{"formula": "amorphous Ni44Ta34Cr22 oxide", "xc": "ML-r2SCAN+rVV10", "remark": "a learned potential made the glass", "ρ [g/cc]": 6.5}
{"formula": "amorphous Ga2O3-doped ZrO2 (7 mol% Ga2O3)", "xc": "ML-r2SCAN+rVV10", "remark": "a learned potential made the glass", "ρ [g/cc]": 5.5}
{"formula": "amorphous La0.79Hf0.21O1.38N0.15", "xc": "ML-r2SCAN+rVV10", "remark": "a learned potential made the glass", "ρ [g/cc]": 6.8}
{"formula": "amorphous ZrO2-HfO2-Ta2O5 (22.1 mol% HfO2 and 10.5 mol% Ta2O5, balance ZrO2)", "xc": "ML-r2SCAN+rVV10", "remark": "a learned potential made the glass", "ρ [g/cc]": 6.9}
{"formula": "amorphous Ge31Se49S20", "xc": "ML-r2SCAN+rVV10", "remark": "a learned potential made the glass", "ρ [g/cc]": 3.7}
{"formula": "amorphous Ge62Sn29Si9 oxide", "xc": "ML-r2SCAN+rVV10", "remark": "a learned potential made the glass", "ρ [g/cc]": 4.4}
{"formula": "amorphous ZrO2-BaO-WO3-SiO2 (28 mol% BaO, 21 mol% WO3 and 20 mol% SiO2, balance ZrO2)", "xc": "ML-r2SCAN+rVV10", "remark": "a learned potential made the glass", "ρ [g/cc]": 5.1}
{"formula": "amorphous As50Te31Ge19", "xc": "ML-r2SCAN+rVV10", "remark": "a learned potential made the glass", "ρ [g/cc]": 5.1}
{"formula": "amorphous Al2O3-TiO2-La2O3 (41.9 mol% Al2O3 and 5.1 mol% La2O3, balance TiO2)", "xc": "ML-r2SCAN+rVV10", "remark": "a learned potential made the glass", "ρ [g/cc]": 3.8}
{"formula": "amorphous Ge30As18Te52", "xc": "ML-r2SCAN+rVV10", "remark": "a learned potential made the glass", "ρ [g/cc]": 5.3}
{"formula": "amorphous Si0.77Zr0.23O1.19N0.54", "xc": "ML-r2SCAN+rVV10", "remark": "a learned potential made the glass", "ρ [g/cc]": 3.2}
{"formula": "amorphous SiO2-GeO2-Al2O3 (20.8 mol% GeO2 and 9.3 mol% Al2O3, balance SiO2)", "xc": "ML-r2SCAN+rVV10", "remark": "a learned potential made the glass", "ρ [g/cc]": 2.6}
{"formula": "amorphous Ti72Pd22Mo6", "xc": "ML-DFT-r2SCAN", "remark": "a learned potential made the glass", "ρ [g/cc]": 6.4}
{"formula": "amorphous Ta2O5-HfO2-La2O3 (37.6 mol% Ta2O5 and 12.8 mol% La2O3, balance HfO2)", "xc": "ML-r2SCAN+rVV10", "remark": "a learned potential made the glass", "ρ [g/cc]": 8.1}
{"formula": "amorphous B0.46Si0.43Al0.11O1.59N0.08", "xc": "ML-r2SCAN+rVV10", "remark": "a learned potential made the glass", "ρ [g/cc]": 2.1}
{"formula": "amorphous Sn46Zn27Hf15Al12 oxide", "xc": "ML-r2SCAN+rVV10", "remark": "a learned potential made the glass", "ρ [g/cc]": 6.6}